{"formula": "Sr9Y2Si6O24", "sg": "R-3", "xc": "ML-DFT-r2SCAN", "m_e* [m0]": 0.5}
{"formula": "CsAlTiO4", "sg": "Pna21, #33", "xc": "ML-DFT-r2SCAN", "m_e* [m0]": 8}
{"formula": "ScHI2", "sg": "P63/mmc, #194", "xc": "ML-r²SCAN+rVV10", "m_e* [m0]": 1.5}
{"formula": "Ca2CoAsO6", "sg": "C2/m, #12", "xc": "ML-DFT-r2SCAN", "m_e* [m0]": 8}
{"formula": "In(SH)Se", "sg": "Cmc21, #36", "xc": "ML-r²SCAN+rVV10", "m_e* [m0]": 0.24}
{"formula": "BiPd2F11", "sg": "Pm, #6", "xc": "ML-DFT-r2SCAN", "m_e* [m0]": 2.1}
{"formula": "NaCoTaO4", "sg": "Imma, #74", "xc": "ML-r²SCAN+U", "m_e* [m0]": 2.2}
{"formula": "Sr(NH3)2Br2", "sg": "C2/m", "xc": "ML-DFT-r2SCAN", "m_e* [m0]": 0.4}
{"formula": "Ba3MgUO6", "sg": "R-3c, #167", "xc": "ML-r²SCAN+rVV10", "m_e* [m0]": 4}
{"formula": "LiTlPtF6", "sg": "P-31c, #163", "xc": "ML-DFT-r2SCAN", "m_e* [m0]": 5}
{"formula": "CaBiO(GeO3)F", "sg": "Pcca", "xc": "ML-DFT-r2SCAN", "m_e* [m0]": 0.5}
{"formula": "ZnGaF5", "sg": "Immm, #71", "xc": "ML-DFT-r2SCAN", "m_e* [m0]": 0.5}
{"formula": "Cs2NaAsO4", "sg": "P21/m, #11", "xc": "ML-r²SCAN, without spin-orbit coupling, over all directions", "m_e* [m0]": 0.4}
{"formula": "PtGeO4", "sg": "C2/m", "xc": "ML-r²SCAN+rVV10", "m_e* [m0]": 0.9}
{"formula": "K2NpAsS4", "sg": "P2/m, #10", "xc": "ML-r²SCAN+rVV10", "m_e* [m0]": 0.5}
{"formula": "FeTi16V7O40", "sg": "P1", "xc": "ML-r²SCAN+U", "m_e* [m0]": 15}
{"formula": "Na3ScSb2S6", "sg": "C2/m, #12", "xc": "ML-r²SCAN+rVV10", "m_e* [m0]": 0.7}
{"formula": "C14H18BrFO2", "sg": "P-1", "xc": "ML-r²SCAN+rVV10", "m_e* [m0]": 8}
{"formula": "Sr2GeAs2", "sg": "Cmc21, #36", "xc": "ML-DFT-r2SCAN", "m_e* [m0]": 0.4}
{"formula": "K3ReH6", "sg": "Fm-3m", "xc": "ML-DFT-r2SCAN", "m_e* [m0]": 1.8}
{"formula": "LaPtSbO6", "sg": "P-31c", "xc": "ML-DFT-r2SCAN", "m_e* [m0]": 4}
{"formula": "LaZrIrO6", "sg": "Pca21", "xc": "ML-DFT-r2SCAN", "m_e* [m0]": 8}
{"formula": "AlInBr2Cl2", "sg": "P222", "xc": "ML-r²SCAN+rVV10", "m_e* [m0]": 1.2}
{"formula": "NdBe3Ga3SeF16", "sg": "I-43m", "xc": "ML-DFT-r2SCAN", "m_e* [m0]": 0.7}
{"formula": "Ti3(SeS3)3·H2S", "sg": "P-1", "xc": "ML-r²SCAN+U", "m_e* [m0]": 2.6}
{"formula": "CsRbMgF4", "sg": "I4mm, #107", "xc": "ML-DFT-r2SCAN", "m_e* [m0]": 0.5}
{"formula": "Sr6Mg6SnS3F22", "sg": "P21", "xc": "ML-DFT-r2SCAN", "m_e* [m0]": 0.9}
{"formula": "AgSe3Br", "sg": "Pmna, #53", "xc": "ML-r²SCAN+rVV10", "m_e* [m0]": 0.9}
{"formula": "FrAsN2", "sg": "C2/c, #15", "xc": "ML-DFT-r2SCAN", "m_e* [m0]": 0.4}
{"formula": "O20H10Br2N2", "sg": "P-1, #2", "xc": "ML-r²SCAN+rVV10", "m_e* [m0]": 6}
{"formula": "Ba2TeO5", "sg": "C2/c, #15", "xc": "ML-r²SCAN+rVV10", "m_e* [m0]": 0.6}
{"formula": "Al2Zn9GaAs9", "sg": "I-4m2, #119", "xc": "ML-r²SCAN+rVV10", "m_e* [m0]": 0.10}